Values estimated by a neural network for known or invented materials

With ML-r²SCAN with HSE06 band edges, we obtain for AlGaAs2(110) contacted by NbAu2 (remark: this method failed a lab check) an electron barrier height of 0.99 eV.